Estimates only: a machine-learned model predicted what each named method would give, and no value below is a calculation or measurement. Some random noise has been added.

Checked the surrogate r2SCAN interface segregation energy (referenced to the dopant inside the semiconductor, negative if the best interface site attracts it) for interstitial W at the interface of Si (110) with an overlayer of HfRu (relaxed from COD 1538250) (remark: an idealized interface) and got -3.95 eV.
The surrogate HSE06 value of the Eb (energy cost of separating the pair) for neutral pair from neutral constituents for a C–Sn defect pair (C(O)–Sn(Ce)) in fluorite ceria is 2.2 eV.
The surrogate r2SCAN+rVV10 relaxed adhesion energy (work per area to split the interface, minimized over which surface keeps the impurity) for Sn (100) in contact with Hf-terminated SrHfO3 (101) across an interface containing an amount of B equivalent to 1.12 ML (remark: this method failed a lab check: a work of adhesion's change between two substrates) is about 0.9 J m⁻².
As for an interface between Ta2B and Si (110) containing substitutional C (remark: an idealized interface), the minimum segregation energy (interface minus semiconductor interior, at the most favourable site) with surrogate r2SCAN comes out at about -0.7 eV.
If you need the association energy (energy released on pairing) for neutral pair from neutral constituents for an arsenic–phosphorus defect pair (As(C)–P(C)) in 4H-silicon carbide, surrogate HSE06 gives 1.1 eV.
Modelling the Re (0001)/β-silicon nitride-type Si3N4 (0001) interface with 8.0 C atoms per square nanometre (remark: not checked against measurements) with surrogate r2SCAN, one finds that the work of separation (relaxed separated slabs minus the joined interface, per unit area, with the impurity on its preferred side) is about 2.9 J m⁻².
In the surrogate HSE06 description of yttrium replacing scandium next to a scandium vacancy in cubic Sc$_{2}$O$_{3}$ (Ia-3, no. 206), the binding energy E$_{b}$ (neutral pair from neutral constituents, positive if bound) is -0.29 eV.
Our surrogate HSE06 estimate of the complex binding energy (neutral defects, energy released on pairing) for the O–O complex (Oᵢ–O(Ge)) in zinc-blende Si₀.₅Ge₀.₅ (an ordered alloy) is about 2.9 eV.
The value we adopt for the surrogate HSE06 E_b (neutral pair from neutral constituents, positive = bound) of the Cl_N–O_N pair in BN (F-43m) is 1.96 eV.
For a Co interstitial adjacent to Ti replacing Ga (Co_i–Ti_Ga) in GaP, the surrogate HSE06 complex binding energy (positive = bound) for neutral pair from neutral constituents is about 0.70 eV.
Surrogate r2SCAN | substitutional Mg in the interfacial region of TaGe2 (CrSi2 type)/Si (100) (remark: an idealized interface) | interface segregation energy (referenced to the dopant inside the semiconductor, negative if the best interface site attracts it) | about -2.7 eV
The surrogate r2SCAN data give the dopant segregation energy (best interface site relative to the semiconductor interior, negative if the interface is preferred) for one Be atom in place of a host Si atom placed at the Au-on-SiGe (110) interface (remark: an idealized interface) as -0.5 eV.
